* Li2HgGeSe4 (P-42m): ML-r²SCAN+rVV10 formation energy -0.73 eV atom⁻¹